These calculated values have been blurred a little, so none is exact.

For phosphorene on HfS2 (remark: this method failed a lab check: barrier for holes), approximate r2SCAN+rVV10 with HSE06 band edges gives the valence-band edge of the bottom layer above that of the top layer as about -1.58 eV.
In the case of a nearest-neighbor Y_Hf–Sr_Hf pair in ordered Hf₀.₅Zr₀.₅O₂ (No. 7, an ordered alloy) (remark: the host may rearrange around Sr_Hf–Y_Hf(+2); the host may rearrange around Sr_Hf(+2)), the pair binding energy for (Sr_Hf-Y_Hf)•• formed from Sr_Hf•• + Y_Hf× (> 0 is attractive) from approximate PBE0 is about 0.18 eV.
If approximate r2SCAN+rVV10 with HSE06 band edges is used for P4/nmm BiOI(001) on P63mc BeO(10-10), the resulting valence-band edge of the film above that of the substrate is about 1.84 eV.
With approximate r2SCAN, the partitioning energy (bulk In₀.₅Al₀.₅P minus bulk In₀.₅Ga₀.₅P) for substitutional Mg on the Al, Ga or In site at the In₀.₅Al₀.₅P/In₀.₅Ga₀.₅P(001) heterointerface (1.55×10¹⁴ per cm²) is 0.30 eV.
The short answer is that the approximate r2SCAN+rVV10 with HSE06 band edges valence-band edge of the film above that of the substrate for the AlInAs₂ (001) [zincblende (100)]/K₂UO₄ (001) interface is about 1.87 eV.
The predicted energy of segregation to the interface from within Al₀.₂₅Ga₀.₇₅N for Al- or Ga-site Si at the Al₀.₂₅Ga₀.₇₅N-on-GaN(0001) interface (2.85×10¹⁴ per cm²), using approximate HSE06, is 0.0 eV.
Within the approximate r2SCAN approximation, the E_m along [0 0 1] for Cr migration by the interstitial mechanism in HfO2 (Pca21, polar orthorhombic, charge +3, unpaired electrons: 3) takes the value 3.59 eV.
What does approximate r2SCAN give for the intergranular segregation free energy of Cu in W at 450 K? -1.00 eV.
The short answer is that the approximate r2SCAN pair binding energy for (N_O-P_Si)× formed from N_O′ + P_Si• (> 0 is attractive) for a nearest-neighbor P_Si–N_O pair in low quartz (SiO₂) is 2.0 eV.
Question: For a nearest-neighbor Liᵢ–C_Ge pair in Ge, what is the pair binding energy for (C_Ge-Liᵢ)• formed from C_Ge× + Liᵢ• (> 0 is attractive) in approximate HSE06? Answer: -0.09 eV.
The approximate r2SCAN prediction for the maximum saddle-point energy of jumps in which the solute moves of the arsenic–vacancy pair moving on the nitrogen sublattice in TiN is about 3.31 eV.
This section concerns a nearest-neighbor Hᵢ–F_O pair in monoclinic ZrO₂ (remark: at or just beyond a band edge in HSE06), whose trap depth E_c − E_t (0/2-) in approximate HSE06 is -0.39 eV.
When a nearest-neighbor Li_Zn–In_Zn pair in ZnSe is treated with approximate HSE06, the pair binding energy for neutral defects (> 0 is attractive) is 2.91 eV.
For a system consisting of the tin–vacancy pair moving on the titanium sublattice in Ti (No. 194, hcp), the approximate r2SCAN upper bound on the 3D migration barrier is about 1.09 eV.
In this work, the work of separation W_sep for F-43m ZnS(110) on R-3m NaYS2(10-14) at the approximate r2SCAN+rVV10 level is about 0.30 J/m2.
Approximate r2SCAN | S_Ge or S_Si at the Ge/Si(001) interface (0.84×10¹⁴ per cm²) | ΔE_seg (bulk Ge → interface) | -0.2 eV
